Predictions of a model fitted to DFT for materials that may not exist.

ML-HSE06+SOC run on junction between Zn0.5Cd0.5S and In0.5625Al0.4375As0.3125P0.6875 on a (110) In0.55Ga0.45As substrate (remark: this method failed a lab check) finished: valence band offset (first layer relative to the second layer) = -0.9 eV
ML-HSE06+SOC run on junction between AlAs0.8125Sb0.1875 and Al0.4375Ga0.5625As0.75Sb0.25 on a (001) GaAs substrate (remark: this method failed a lab check) finished: valence band offset (first layer relative to the second layer) = -0.4 eV
an ML model of the study of adsorption in HSE06 (starting from r2SCAN+rVV10's structures) run on MgCdSe2(112) surface in P-4m2 finished: ΔE_ads(CO) at the HSE06 level = -0.4 eV
ML-r2SCAN meta-GGA run on YBa3P3(10-1) surface in C2 finished: ionization potential = 3.0 eV
ML-r2SCAN+rVV10 with HSE06 band edges run on monolayer SnSe on Al(110) (remark: this method failed a lab check) finished: Φ_Bn = 0.6 eV
ML-r2SCAN meta-GGA run on La5Ce5Rh2Au8 in Pmm2 finished: estimated band gap E_g = 0.0 eV
ML-HSE06 hybrid DFT run on Na25ZrNb7O32 in P1 finished: high-frequency dielectric constant ε_∞ = 3.0
ML-r2SCAN+rVV10 with HSE06 band edges run on Ti2CCl2/1L InSe contact (remark: this method failed a lab check) finished: Φ_Bn = 0.7 eV
ML-r2SCAN+rVV10 with HSE06 band edges run on hexagonal WN(10-10)/cubic CoO(100) (remark: this method failed a lab check) finished: Φ_Bn = 2.1 eV
ML-r2SCAN meta-GGA run on Hf in P6_3/mmc, dilute Si dopant finished: solution energy E_sol (elemental solute reference) = -0.6 eV
ML-r2SCAN+rVV10 with HSE06 band edges run on Sn2S3 in Pnma, O substituting for S (OS), in the growth that favours it most (remark: further charges may be stable) finished: ΔH_f (E_F = E_VBM + E_g/2) = 0.7 eV
ML-r2SCAN meta-GGA run on La2MnPt3Ga4 in P-4m2, neutral La vacancy, La-rich finished: formation energy = 4.3 eV